Ca3InNi15Rh2Ti (space group P4/mmm) was studied in ML-r²SCAN, where its interband ε2 (0.5 eV) equals 83.

BeMo2N (space group P63/mmc) was studied in ML-r²SCAN, where its interband ε2 (0.5 eV) equals 44.3.

ordered LaMg0.2Zn0.8 (space group P4/mmm) was studied in ML-r²SCAN, where its interband ε2 (0.5 eV) equals 48.

Within ML-r²SCAN, Sr2Pd6ZnSi (space group C2/m) is found to have an interband ε2 (0.5 eV) of 36.4.